ML estimates for real and hypothetical materials (not simulated directly).

Q: What does ML-DFT-r2SCAN give for Eu3Pd8Pt4Rh3 (#191)?
A: The stiffness coefficient c11 is 223 GPa.

Q: What does ML-DFT-r2SCAN give for TaNiPt (#40)?
A: The stiffness coefficient c11 is 348 GPa.